A fitted model's guesses for real and hypothetical materials (not first-principles results).

formula, method, remark, result
In0.375Ga0.625As/Al0.8125Ga0.1875Sb on In0.232Ga0.768As(001), ML-HSE06+SOC, this method failed a lab check, CBM of Al0.8125Ga0.1875Sb relative to In0.375Ga0.625As 0.57 eV
In0.1875Al0.6875Ga0.125N/AlGaN (Al fraction 0.5625) heterostructure grown on GaN(0001), ML-HSE06+SOC, this method failed a lab check, CBM of Al0.5625Ga0.4375N relative to In0.1875Al0.6875Ga0.125N 0.45 eV
In0.25Ga0.75As0.3125P0.6875/Hg0.25Cd0.75S0.375Se0.4375Te0.1875 heterostructure grown on GaSb(001), ML-HSE06+SOC, this method failed a lab check, CBM of Hg0.25Cd0.75S0.375Se0.4375Te0.1875 relative to In0.25Ga0.75As0.3125P0.6875 -0.30 eV
GaSb/CdSSe (Se fraction 0.4375) heterostructure grown on GaSb(001), ML-HSE06+SOC, this method failed a lab check, CBM of CdS0.5625Se0.4375 relative to GaSb -0.59 eV
SiGe (Ge fraction 0.90625)/GaAsSb (Sb fraction 0.8125) heterostructure grown on AlAs(001), ML-HSE06+SOC, this method failed a lab check, CBM of GaAs0.1875Sb0.8125 relative to Si0.09375Ge0.90625 0.14 eV
AlSb/AlGaSb (Al fraction 0.125) heterostructure grown on In0.25Al0.75Sb(001), ML-HSE06+SOC, this method failed a lab check, CBM of Al0.125Ga0.875Sb relative to AlSb -0.55 eV
Ge/Si0.125Ge0.875 on Si0.59Ge0.41(001), ML-HSE06+SOC, this method failed a lab check, CBM of Si0.125Ge0.875 relative to Ge -0.05 eV
Zn0.125Cd0.875S0.1875Se0.5Te0.3125/CdMgSe (Cd fraction 0.1875) heterostructure grown on Zn0.25Cd0.75Se(001), ML-HSE06+SOC, this method failed a lab check, CBM of Cd0.1875Mg0.8125Se relative to Zn0.125Cd0.875S0.1875Se0.5Te0.3125 0.77 eV
In0.8125Al0.1875P/ZnSe on In0.4375Ga0.5625As(001), ML-HSE06+SOC, this method failed a lab check, CBM of ZnSe relative to In0.8125Al0.1875P 0.02 eV
In0.3125Ga0.6875As0.0625Sb0.9375/In0.9375Ga0.0625As on In0.3125Ga0.6875As0.9375P0.0625(001), ML-HSE06+SOC, this method failed a lab check, CBM of In0.9375Ga0.0625As relative to In0.3125Ga0.6875As0.0625Sb0.9375 -0.73 eV
InAlSb (In fraction 0.25)/CdMgTe (Cd fraction 0.75) heterostructure grown on CdTe(001), ML-HSE06+SOC, this method failed a lab check, CBM of Cd0.75Mg0.25Te relative to In0.25Al0.75Sb -0.21 eV
Si0.59375Ge0.40625/Si0.84375Ge0.15625 on Si0.625Ge0.375(110), ML-HSE06+SOC, this method failed a lab check, CBM of Si0.84375Ge0.15625 relative to Si0.59375Ge0.40625 -0.14 eV
In0.25Ga0.75N/Al0.4375Ga0.5625N on GaN(0001), ML-HSE06+SOC, this method failed a lab check, CBM of Al0.4375Ga0.5625N relative to In0.25Ga0.75N 1.18 eV
SiGe (Ge fraction 0.1875)/AlGaAs (Al fraction 0.1875) heterostructure grown on Si(001), ML-HSE06+SOC, this method failed a lab check, CBM of Al0.1875Ga0.8125As relative to Si0.8125Ge0.1875 0.36 eV
AlGaP (Al fraction 0.0625)/Al0.875Ga0.125P0.625Sb0.375 heterostructure grown on Ge(110), ML-HSE06+SOC, this method failed a lab check, CBM of Al0.875Ga0.125P0.625Sb0.375 relative to Al0.0625Ga0.9375P -0.17 eV
ZnSe/Al0.0625Ga0.9375As0.75Sb0.25 heterostructure grown on GaAs(110), ML-HSE06+SOC, this method failed a lab check, CBM of Al0.0625Ga0.9375As0.75Sb0.25 relative to ZnSe 0.07 eV
In0.25Ga0.75As0.0625P0.9375/In0.1875Ga0.8125As0.5Sb0.5 heterostructure grown on GaAs(001), ML-HSE06+SOC, this method failed a lab check, CBM of In0.1875Ga0.8125As0.5Sb0.5 relative to In0.25Ga0.75As0.0625P0.9375 -0.20 eV
In0.375Ga0.625As0.75P0.25/In0.3125Al0.3125Ga0.375As0.125P0.875 on GaAs(001), ML-HSE06+SOC, this method failed a lab check, CBM of In0.3125Al0.3125Ga0.375As0.125P0.875 relative to In0.375Ga0.625As0.75P0.25 0.41 eV
Ge/In0.125Ga0.875As0.875Sb0.125 heterostructure grown on GaAs(001), ML-HSE06+SOC, this method failed a lab check, CBM of In0.125Ga0.875As0.875Sb0.125 relative to Ge -0.13 eV
AlGaN (Al fraction 0.1875)/CdZnO (Cd fraction 0.125) heterostructure grown on ZnO(0001), ML-HSE06+SOC, this method failed a lab check, CBM of Cd0.125Zn0.875O relative to Al0.1875Ga0.8125N -0.84 eV
Si0.125Ge0.875/Si0.5625Ge0.4375 on Si0.96875Ge0.03125(001), ML-HSE06+SOC, this method failed a lab check, CBM of Si0.5625Ge0.4375 relative to Si0.125Ge0.875 -0.18 eV
In0.125Al0.875As/In0.375Al0.625As0.6875Sb0.3125 on InP(001), ML-HSE06+SOC, this method failed a lab check, CBM of In0.375Al0.625As0.6875Sb0.3125 relative to In0.125Al0.875As 0.09 eV
Hg0.5Cd0.5S/MgSe0.8125Te0.1875 on GaSb(001), ML-HSE06+SOC, this method failed a lab check, CBM of MgSe0.8125Te0.1875 relative to Hg0.5Cd0.5S 1.70 eV
In0.375Ga0.625As0.125Sb0.875/GaAsP (P fraction 0.8125) heterostructure grown on In0.5625Ga0.4375As(001), ML-HSE06+SOC, this method failed a lab check, CBM of GaAs0.1875P0.8125 relative to In0.375Ga0.625As0.125Sb0.875 -0.21 eV
ZnCdSe (Zn fraction 0.6875)/Zn0.75Mg0.25Se0.9375Te0.0625 heterostructure grown on Zn0.875Cd0.125Se(001), ML-HSE06+SOC, this method failed a lab check, CBM of Zn0.75Mg0.25Se0.9375Te0.0625 relative to Zn0.6875Cd0.3125Se 0.37 eV
Al0.3125Ga0.6875As0.9375P0.0625/Si0.21875Ge0.6875Sn0.09375 heterostructure grown on Si(110), ML-HSE06+SOC, this method failed a lab check, CBM of Si0.21875Ge0.6875Sn0.09375 relative to Al0.3125Ga0.6875As0.9375P0.0625 -0.39 eV
In0.125Ga0.875As0.1875Sb0.8125/InAlP (In fraction 0.8125) heterostructure grown on InP(001), ML-HSE06+SOC, this method failed a lab check, CBM of In0.8125Al0.1875P relative to In0.125Ga0.875As0.1875Sb0.8125 -0.06 eV
Al0.0625Ga0.9375As0.4375Sb0.5625/InGaSb (In fraction 0.3125) heterostructure grown on Ge(110), ML-HSE06+SOC, this method failed a lab check, CBM of In0.3125Ga0.6875Sb relative to Al0.0625Ga0.9375As0.4375Sb0.5625 -0.23 eV
In0.875Ga0.125As/Al0.875Ga0.125Sb on CdSe0.6875Te0.3125(110), ML-HSE06+SOC, this method failed a lab check, CBM of Al0.875Ga0.125Sb relative to In0.875Ga0.125As 1.62 eV
AlAs/Al0.9375Ga0.0625As0.9375Sb0.0625 on In0.125Al0.875P(001), ML-HSE06+SOC, this method failed a lab check, CBM of Al0.9375Ga0.0625As0.9375Sb0.0625 relative to AlAs -0.02 eV
In0.625Ga0.375As0.6875P0.3125/Al0.6875Ga0.3125As0.125Sb0.875 heterostructure grown on In0.75Al0.25As(001), ML-HSE06+SOC, this method failed a lab check, CBM of Al0.6875Ga0.3125As0.125Sb0.875 relative to In0.625Ga0.375As0.6875P0.3125 1.04 eV
AlGaSb (Al fraction 0.5)/AlGaSb (Al fraction 0.8125) heterostructure grown on GaSb(110), ML-HSE06+SOC, this method failed a lab check, CBM of Al0.8125Ga0.1875Sb relative to Al0.5Ga0.5Sb 0.08 eV